crystal  symmetry  system  functional  result
Rh3InSr2S8  No. 160  -  ML-r2SCAN shifted to the HSE06 gap  Abbe number 6.8
ScRhPdZn  Pmmm  -  ML-r2SCAN  daylight through a 10 nm film 18.5 %
Al3LiNaKF12  No. 29  -  ML-r2SCAN  mean phonon frequency 337 cm-1
MnSr4O6  No. 167  -  ML-r2SCAN+U  elastic constant (C11) 176 GPa
Rh6W2B  No. 225  (110) facet  ML-r2SCAN  tensile surface stress averaged over directions 2.45 N/m
Ag2BaO2  C2/c  -  ML-r2SCAN  elastic constant (C12) 48 GPa
Ta2GaLa5  No. 216  -  ML-r2SCAN  density 8.15 g/cm³
AlSb  P-421m  -  ML-r2SCAN+rVV10 shifted to the HSE06 gap  predicted onset above band gap 0.595 eV